* LiNi₂GaO₄ [Cmmm]: ML-r²SCAN+U and HSE06 total (electronic + ionic) dielectric constant 13.8
* KCuMnS₂ [I-4m2]: ML-HSE06 total (electronic + ionic) dielectric constant 9.6
* manganese sesquioxide (Mn₂O₃) [C2/c]: ML-r²SCAN+U and HSE06 total (electronic + ionic) dielectric constant 14.3
* AlSeO4·H2O [C2/c]: ML-r²SCAN+U and HSE06 total (electronic + ionic) dielectric constant 6.21
* ordered In₀.₈₇₅Al₀.₁₂₅As [P2₁3]: ML-r²SCAN and r²SCAN+rVV10 total (electronic + ionic) dielectric constant 14.9
* AgBiAs₂S₆ [P-1]: ML-r²SCAN and r²SCAN+rVV10 total (electronic + ionic) dielectric constant 28.3
* MgAu₂ThS₄ [C2/c]: ML-HSEsol total (electronic + ionic) dielectric constant 11.2
* YAsS₄ [I4₁/acd]: ML-r²SCAN and r²SCAN+rVV10 total (electronic + ionic) dielectric constant 11.5